Approximate values from a learned model for known or invented materials (not simulated directly)

1. AgYBaTe₂Se [No. 12]: ML-HSE06 hybrid DFT predicted band gap 1.37 eV
2. ordered In₀.₂₅Al₀.₇₅P [No. 156]: ML-HSE06 hybrid DFT predicted band gap 2.24 eV
3. Mn₃Ca₈O₁₄ [No. 15]: ML-HSE06 hybrid DFT predicted band gap 3.67 eV
4. In₃AuY₂ [No. 25]: ML-HSE06 hybrid DFT predicted band gap 0.00 eV
5. K2EuBr4 [Pbam]: ML-HSE06 hybrid DFT predicted band gap 3.14 eV
6. Zn₂SiO₄ [No. 55]: ML-HSE06 hybrid DFT predicted band gap 4.22 eV
7. AcLi₃P₂ [No. 164]: ML-HSE06 hybrid DFT predicted band gap 1.17 eV
8. BaSrYBiO6 [F-43m]: ML-HSE06 hybrid DFT predicted band gap 3.93 eV